| formula | functional | interface energy [J/m²] |
|---|---|---|
| Ru2Si on top of 3C-SiC(110) | ML-r2SCAN | 1.88 |